# Neural-network predictions for materials that may not exist (not first-principles results)

- Ca3Ta6Ga18Rh2 in P1, (1-10) surface: ML-RPBE H adsorption energy (RPBE) -0.5 eV
- GeSi31O64 in No. 5: ML-r²SCAN formation enthalpy -3.0 eV atom⁻¹
- SrPoO3 in No. 148, O self-interstitial: ML-r2SCAN with HSE06 band edges (remark: further charges may be stable) ε(+/0) − Ev 0.6 eV
- I-42d SiO2(100) on R-3m RbHoS2(10-14): ML-r2SCAN+rVV10 with HSE06 band edges (remark: 4f levels left out) valence-band offset (SiO2 minus RbHoS2) -3.3 eV
- Ba2V2FeWO10 in C2/c: ML-r2SCAN+U estimated VBM–CBM gap 0.9 eV
- Al0.62Sc0.28Si0.1O1.55 glass: ML-r²SCAN (remark: a learned potential made the glass) E_form -3.3 eV atom⁻¹
- Zr12Sb3As19Rh3 in No. 65: ML-HSE estimated VBM–CBM gap 0.0 eV
- Tc2TaGd2C3 in No. 139, (001)-oriented surface: ML-r²SCAN work function Φ 2.6 eV
- LaScO3–LaGaxIn1−xO3 (x = 0.75) heterointerface on a (001) NdGaO3 substrate: an ML model of a dielectric-dependent hybrid + SOC (remark: this method failed a lab check) conduction-band offset (LaGa0.75In0.25O3 minus LaScO3) -0.7 eV
- AgYBa2Se2O2 in No. 115: ML-HSE estimated VBM–CBM gap 2.8 eV
- DyMg12 in I4/mmm: ML-r²SCAN intraband plasma frequency 4.5 eV
- Ga in No. 166, single aluminum impurity atom: ML-r2SCAN+rVV10 dissolution energy from the elemental solute 0.3 eV